Surrogate-model predictions

According to estimated HSE06, one Li atom in an interstitial position and the Cu_Hf substitutional defect on neighbouring sites in HfO2 [Pca21] (remark: shallow levels aren't counted) has a transition level above valence band (-1/-2) of 2.53 eV.
According to estimated HSE06, chlorine at a carbon site beside an As_C substitution in 4H-SiC [P63mc] has a binding energy (positive if they attract) (Fermi level at mid-gap) of -1.02 eV.
At the ML-predicted HSE06 level, one F atom in an interstitial position paired with a single Ti atom replacing Ga at nearest-neighbour distance in β-Ga2O3 [C2/m] (remark: shallow levels aren't counted) shows a +1/0 thermodynamic level (from VBM) of 0.78 eV.
At the ML-estimated HSE06 level, substitutional Ag on the Ga site directly beside Be on the Ga sublattice in wurtzite GaN [P63mc] (remark: shallow levels aren't counted) shows an energy of the 0/-1 transition above the valence band top of 0.73 eV.
According to ML-estimated HSE06, a single Nb atom replacing Al and substitutional Sn on the Al site on neighbouring sites in alpha-Al2O3 (remark: shallow levels aren't counted) has a ε(+1/0) referenced to the valence band edge of 5.37 eV.
According to ML-estimated HSE06, the Se_O substitutional defect adjacent to the Mg_Si substitutional defect in α-quartz SiO2 has a complex binding energy for total charge +1 of 5.15 eV.
According to ML-HSE06, a nearest-neighbor pair of an O interstitial and Mg at a Hf site in HfZrO4 [Pc] (an ordered alloy) has a pair binding energy (Mg_Hf(0) + O_i(0) → Mg_Hf–O_i(0)) of 1.7 eV.
According to ML-HSE06, carbon substituting for nitrogen paired with iron in place of one silicon atom in beta-Si3N4 [P63/m] has a binding energy evaluated at the conduction band's bottom of -1.62 eV.